Learned estimates of DFT results for known or invented materials:

We ran ML-r²SCAN on SrBiF5 (Pbcm, no. 57) and found that its highest infrared intensity among the vibrational modes is 341 km/mol.
We ran ML-r2SCAN+U on Ni2Al2O5 (P1) and found that its maximum magnetic moment on an individual atom is 1.69 μ_B.
We ran ML-r²SCAN on La2CaPd4Ga3 (P-4m2, no. 115) and found that its formation energy E_f calculated with spin–orbit coupling (SOC) is -0.80 eV per atom.
When MnSiGeTe (P4/mmm, no. 123) is calculated with ML-r²SCAN, the phonon free energy at 50 K is 30.3 meV per atom.